Calculated results with some random noise added

According to approximate HSE06 hybrid DFT, a Sn dopant on a Ga site complexed with a B dopant on a Ga site (Sn_Ga–B_Ga) in α-gallium mononitride has a binding energy E_b for neutral defects (> 0 is attractive) of -0.63 eV.
At the approximate HSE06 hybrid DFT level, F on C's site next to a vacancy of C in 4H-SiC (space group P63mc) shows a binding energy E_b for F_C⁺ + Va_C⁺ -> (F_C–Va_C)²⁺ (> 0 is attractive) of 1.21 eV.
According to approximate HSE06 hybrid DFT, a vacant Hf site complexed with a Ti dopant on a Hf site (Va_Hf–Ti_Hf) in ferroelectric orthorhombic hafnium dioxide (remark: Ti_Hf–v_Hf can rearrange into a lower defect; v_Hf can rearrange into a lower defect) has a binding energy E_b for Ti_Hf⁰ + Va_Hf²⁻ -> (Ti_Hf–Va_Hf)²⁻ (> 0 is attractive) of 0.3 eV.
According to approximate HSE06 hybrid DFT, a vacant O site complexed with a Ca dopant on an Al site (Va_O–Ca_Al) in sapphire (aluminium oxide) has a binding energy E_b for Ca_Al⁻ + Va_O²⁺ -> (Ca_Al–Va_O)⁺ (> 0 is attractive) of 2.13 eV.
According to approximate HSE06 hybrid DFT, a vacant La site complexed with a N dopant on an O site (Va_La–N_O) in rhombohedral lanthanum aluminum oxide has a binding energy E_b for N_O³⁺ + Va_La⁰ -> (N_O–Va_La)³⁺ (> 0 is attractive) of 3.83 eV.
At the approximate HSE06 hybrid DFT level, a Ta dopant on a Hf site complexed with a N dopant on an O site (Ta_Hf–N_O) in monoclinic ordered Hf0.5Zr0.5O2 (space group Pc) (chemically ordered alloy) (remark: some electrons of N_O–Ta_Hf(-5) may be the host's own; N_O–Ta_Hf(-5) may not be converged; some electrons of Ta_Hf(-4) may be the host's own) shows a binding energy E_b for N_O⁻ + Ta_Hf⁴⁻ -> (N_O–Ta_Hf)⁵⁻ (> 0 is attractive) of -0.12 eV.
According to approximate HSE06 hybrid DFT, a H interstitial defect complexed with an Al dopant on a Zn site (H_i–Al_Zn) in wurtzite zinc monoxide (space group P63mc) has a binding energy E_b for E_F = E_v + E_g/2 (> 0 is attractive) of -0.42 eV.
According to approximate HSE06 hybrid DFT, Ge on Si's site next to interstitial Ni in diamond cubic Si (space group Fd-3m) (remark: Ge_Si–Ni_i(0) is lower with its parts further apart) has a binding energy E_b for neutral defects (> 0 is attractive) of -0.11 eV.